Machine-learning estimates for possibly hypothetical materials

Crystal & Space group & Theory & Result \\
\hline
Na3Li6Pu2UAu2S10 & P-4m2 & ML-DFT (r2SCAN) & net magnetic moment 0.423 μB per atom \\
AlP0.1875As0.8125–In0.375Ga0.625As0.125P0.875 heterointerface, coherently strained to (110)-oriented Ge & - & ML-HSE06 + spin-orbit coupling & predicted first layer's gap 1.99 eV \\
Ba3SmRu2O9 & P-3m1 & ML-DFT (r2SCAN) & cohesive energy 5.73 eV/atom \\
CsMg2P3O10 & Pbcn & ML-DFT (r2SCAN) & hole density of states mass 9.6 m_e \\
Ca4TaRh3 & Cm & ML-DFT (r2SCAN) & transverse sound speed 1.99 km/s \\
Li2InGaPd2Au3 & P4/nmm & ML-DFT (r2SCAN) & unscreened plasma energy of free electrons 6.30 eV \\
SnBi14Sb3Se4 & P-62m & ML-r²SCAN+rVV10 & cohesive energy with spin-orbit coupling 2.37 eV/atom \\
Au(001)/MgGa2O4(001) (spinel structure) interface & - & ML-r²SCAN+rVV10 & spacing 2.57 Å \\
Y2Cu3AuGa4 & P-4m2 & ML-DFT (r2SCAN) & mean sound speed 2.53 km/s \\
Co2Ca3W(AsO4)6 & R3 & ML-r²SCAN+U & magnetisation 0.068 T \\
K2Ag2ThTe4 & R-3m & ML-r²SCAN+rVV10 & volume 33.0 Å³ per atom \\
TiRuCl6 & Fdd2 & ML-r²SCAN+U+rVV10 & magnetisation 0.008 T \\
Zr3InN & Pm-3m & ML-DFT (r2SCAN) & cohesive energy 5.76 eV/atom \\
Nd25GaO39 & P1 & ML-DFT (r2SCAN) & longitudinal sound speed 5.52 km/s \\
RbGdPdO3 & C2/m & ML-r²SCAN and HSE06 & strongest infrared line 596 cm-1 \\
RbAg3TeS & C2/m & ML-r²SCAN + spin-orbit coupling & valence spin splitting 0.00 meV \\
V2NbSc & P4/mmm & ML-DFT (r2SCAN) & interband ε2 (2 eV) 20.5 \\
CaPd8P4 & I4/m & ML-DFT (r2SCAN) & Poisson ratio 0.401 \\
Rh4SCSb & Cmcm & ML-DFT (r2SCAN) & daylight through a 10 nm film 20.8 % \\
KSrCl3 & Pnma & ML-r²SCAN shifted to the HSE06 gap & efficiency of an ideal solar cell 0.5 μm thick by direct absorption 0.0 % \\
Ni3Bi4O6F6 & I-43m & ML-DFT (r2SCAN) & magnon bandwidth 65 meV \\
Zr5In3Al & P6_3/mcm & ML-DFT (r2SCAN) & resistivity times mean free path 22.4 ×10⁻¹⁶ Ω m² \\
Cs6AtBr5 & C2/m & ML-r²SCAN+rVV10 shifted to the HSE06 gap & refractive index at 589 nm 1.68 \\
Zr4AlC2Sb & P-6m2 & ML-DFT (r2SCAN) & lowest plasmon 17.6 eV \\